Surrogate-model predictions

cubic Fe3O4(100) on tetragonal Hf3Te2(001) by ML-r²SCAN+rVV10 => W_sep 0.58 J/m^2
tetragonal CoPt(001) on bcc Nb(110) by ML-r²SCAN+rVV10 => W_sep 5.48 J/m^2
rutile RuO2(100) on cubic BaS(100) by ML-r²SCAN+rVV10 (remark: this method failed a lab check: work of separation) => W_sep 0.94 J/m^2
tetragonal ZrAl3(001) on monoclinic MoO2(010) by ML-r²SCAN+rVV10 => W_sep 2.54 J/m^2